A fitted model's guesses (not simulated directly).

ML-r2SCAN+rVV10 run on hexagonal NiAs(10-11) with a cubic Cu3NbS4(110) overlayer, fit 4 (remark: this method failed a lab check) finished: work of separation = 1.31 J/m²
ML-r2SCAN+rVV10 run on α-Ti2Se(010) with an orthorhombic Ru5Si3(110) overlayer (remark: this method failed a lab check) finished: work of separation = 4.08 J/m²
ML-r2SCAN+rVV10 run on tetragonal CdSnAs2(110) with a rhombohedral PrAlO3(11-20) overlayer (remark: this method failed a lab check) finished: work of separation = 0.78 J/m²
ML-r2SCAN+rVV10 run on orthorhombic SrGd2O4(100) with a rock-salt TbTe(100) overlayer (remark: this method failed a lab check) finished: work of separation = 0.75 J/m²